Machine-learning estimates, not calculations

Compound & System & Theory & Remark & Result \\
\hline
zinc-blende SiC & substitutional B on the C site next to a single Li interstitial & ML-estimated HSE06 & shallow levels aren't counted & +1/0 charge-state transition energy above the VBM 0.21 eV \\
monoclinic HfO2 & Cu_i defect with Br on the O sublattice as its nearest neighbour & ML-HSE06 & shallow levels aren't counted & (+2/0) level measured from the valence band maximum 4.5 eV \\
monoclinic ZrO2 & single Cd atom replacing Zr with Sn on the Zr sublattice as its nearest neighbour & ML-HSE06 & shallow levels aren't counted & ε(+1/0) above the valence band maximum 0.48 eV \\
α-Al2O3 & single C atom replacing O and Fe substituting for Al on neighbouring sites & ML-HSE06 & shallow levels aren't counted & transition level above valence band (+3/+2) 2.16 eV \\